Estimates for ideal, clean interfaces

formula; theory; remark; work of separation [J/m²]
copper(100) [Fm-3m]/palladium monotelluride (10-10) [P6₃/mmc]; estimated r2SCAN+rVV10; -; 1.8
copper(100) [Fm-3m]/beryllium telluride (100) [F-43m]; estimated r2SCAN+rVV10; this method failed a lab check: work of separation; 1.7
dicobalt silicide (001) [Pnma]/pentaniobium trisilicide (110) [I4/mcm]; estimated r2SCAN+rVV10; -; 4.5
rhenium(0001)/B-ended aluminium diboride-type scandium diboride (0001) interface; estimated r2SCAN+rVV10; this method has passed no lab check, and failed one on pairs that react; 6.2